Estimates from a network trained on simulations for possibly hypothetical materials

| formula | space group | case | theory | remark | result |
|---|---|---|---|---|---|
| Fr4Sr2Pa2OF14 | P4mm | - | ML-r²SCAN | - | elastic constant (C11) 85 GPa |
| Na4Zr4Cu3AgS12 | Cmcm | - | ML-r²SCAN | - | electron density of states mass 2.1 m_e |
| VP/ZnTe(001) Schottky junction | - | - | ML-r²SCAN with HSE06 band edges | this method failed a lab check | hole barrier 0.5 eV |
| LaMg2Bi2 | P-3m1 | - | ML-r²SCAN+rVV10 | - | elastic constant (C11) 72 GPa |
| La3ZrAs4 | Cmmm | - | ML-r²SCAN | - | permittivity at 633 nm (ε2) 10 |
| Sr3Tm4O9 | R32 | - | ML-r²SCAN | - | hole mass (along c) 1.9 m_e |
| SrGe7Te8 | R3m | Ge vacancy | ML-HSE06 | further charges may be stable | transition level below conduction band (0/-1) 0.8 eV |
| RuC(PC4) | P-1 | - | ML-r²SCAN+U+rVV10 | - | distance to the next conduction band of its spin 0.3 eV |
| CaTiIrGe2 | I-4m2 | - | ML-r²SCAN | - | elastic constant (C12) 86 GPa |
| Zr2Ir3Si | R-3m | - | ML-r²SCAN | - | cohesive energy 7.2 eV/atom |
| Sr7Zr(BO3)6 | R-3 | - | ML-r²SCAN | - | mean longitudinal polar phonon 51 meV |
| LaW3 | P63/mmc | - | ML-r²SCAN | - | Young's modulus 133 GPa |